None of the values below was calculated or measured; each is a machine-learned estimate of what the named method would yield. Some random noise has been added.

With the ML-predicted r2SCAN meta-GGA functional, the bulk-to-interface transfer energy (dopant energy at the best interface site minus that in the semiconductor) for the NiGe/SiGe(100) heterointerface hosting an extra Ta atom between lattice sites (remark: an idealized interface) works out to -1.8 eV.
ML-predicted HSE06 hybrid DFT | the Ba–Co complex (Ba_Sn–Co_i) in α-tin(II) oxide (P4/nmm) | binding energy (neutral defects, positive if bound) | 0.37 eV
Next is S on Si's site next to Y on Ge's site in zinc-blende SiGe (F-43m, an ordered alloy), where ML-predicted HSE06 hybrid DFT puts the binding energy (positive if they attract) (between neutral defects) at 3.2 eV.
Property: relaxed film-substrate work of separation; system: the Tl(0001)/α-cristobalite-structured SiO2(001) stack with C at 1.7 atoms per nm² between the layers (remark: not checked against measurements); ML-predicted r2SCAN meta-GGA value: about 0.8 J/m².
The interface segregation energy that ML-predicted r2SCAN meta-GGA assigns to B on a host lattice site in the interfacial region of Y/Ge(100) (remark: an idealized interface) is -0.68 eV.
The interfacial work of separation for NiAl(110) on Ti2N(110) with 9.5 atoms of H per square nanometre where the two meet (remark: this method has passed no lab check, and failed one on pairs that react), according to ML-predicted r2SCAN+rVV10, is 1.8 J/m².
The ML-predicted HSE06 hybrid DFT value of the cluster binding energy (isolated neutral vacancy and dopants minus the neutral cluster) for the S2ZnV cluster in elemental silicon is 7.15 eV.
Note that the ML-predicted r2SCAN meta-GGA bulk-to-interface transfer energy (dopant energy at the best interface site minus that in the semiconductor) for interstitial B sitting between the Zr0.6Tm0.4O1.54N0.17 film and the Si(100) surface (remark: an idealized interface; a learned potential made the glass) is about -8.6 eV.
Note that the ML-predicted HSE06 hybrid DFT complex binding energy (neutral pair from neutral constituents, isolated defects minus complex) for Se on Si's site next to interstitial Nb in diamond cubic Si (Fd-3m) is 1.1 eV.
The ML-predicted r2SCAN meta-GGA value of the work of separation (relaxed, with the impurity staying on whichever surface gives the lower energy) for Pb(001) on NiSi(011) with C at an areal density of 7.1 nm^-2 where the two meet (remark: not checked against measurements) is about 0.6 J/m².
With ML-predicted r2SCAN meta-GGA, the dopant segregation energy for substitutional Sb at the boundary between Ge(100) and a film of TiO2 (remark: an idealized interface; a learned potential made the glass) is -0.37 eV.
Next is a substitutional B atom at the Ge(111) face beneath a layer of Ca5Si3 (remark: an idealized interface), where ML-predicted r2SCAN meta-GGA puts the dopant segregation energy (positive if the dopant prefers the semiconductor interior to every interface site) at -0.3 eV.
The table lists the ML-predicted HSE06 hybrid DFT full dissociation energy (cost of separating the cluster into a vacancy and individual dopants, all neutral) for a vacancy whose nearest neighbours include two Si and two N in diamond-cubic Ge (Fd-3m) as 3.23 eV.
ML-predicted HSE06 hybrid DFT predicts the association energy for neutral defects (isolated defects minus complex) for the (W_i + Pd_i) complex in GaP to be 1.2 eV.
Method: ML-predicted r2SCAN+rVV10; property: work of separation after relaxation; structure: Fe(110) deposited over N at 0.43 monolayer coverage on Al-terminated LiAlO2(101) (remark: this method failed a lab check: a work of adhesion's change between two substrates); value: about 1.3 J/m².
Checked the ML-predicted HSE06 hybrid DFT pair binding energy (positive means attraction) for neutral pair from neutral constituents for a Hf_{i}-Ti_{i} pair in 2H-aluminum nitride and got 0.8 eV.
Applied to a layer of Sn(100) on a substrate of MoSi-terminated Mo3Si(001) with 9.5e14 N atoms per square centimetre sandwiched between them (remark: this method has passed no lab check, and failed one on pairs that react), ML-predicted r2SCAN+rVV10 gives the relaxed adhesion energy (work per area to split the interface, minimized over which surface keeps the impurity) as 1.25 J/m².
Our ML-predicted HSE06 hybrid DFT estimate of the binding energy (positive if they attract) (between neutral defects) for Hf on Ge's site next to interstitial vanadium in zinc-blende SiGe (F-43m, an ordered alloy) is 1.1 eV.
